Properties predicted by machine learning for possibly hypothetical materials (not simulated directly).

When a-Ge–Si–As–Se–S (20 at.% Ge, 9 at.% Si, 26 at.% As, 3 at.% Se and 42 at.% S) is calculated with an ML model of a learned potential, the density is 3.18 g/cm³.
We ran an ML model of a learned potential on amorphous Te53Ti27Ta20 oxynitride with 23% N and found that its density is 5.19 g/cm³.
We ran an ML model of a learned potential on amorphous As25Sb19Ga14S42 and found that its density is 4.22 g/cm³.
We ran an ML model of a learned potential on a-Ge–Sb–Se (16 at.% Ge, 23 at.% Sb and 61 at.% Se) and found that its density is 4.69 g/cm³.